Machine-learning estimates, not calculations

{"compound": "rutile IrO2(110) deposited on tetragonal Nb3Si2(100)", "method": "ML-estimated r2SCAN+rVV10", "interface separation energy [J/m²]": 4.4}
{"compound": "Fm-3m TiN(100) on R-3m Bi2GeTe4(0001)", "method": "ML-estimated r2SCAN+rVV10", "remark": "this method failed a lab check: work of separation", "interface separation energy [J/m²]": 0.6}
{"compound": "Pm-3m FeCo(110) on Cmcm ZrSi2(010)", "method": "ML-estimated r2SCAN+rVV10", "interface separation energy [J/m²]": 4.7}
{"compound": "monoclinic Zn3Mo2O9(10-2) deposited on orthorhombic CaSO4(010)", "method": "ML-estimated r2SCAN+rVV10", "interface separation energy [J/m²]": 0.5}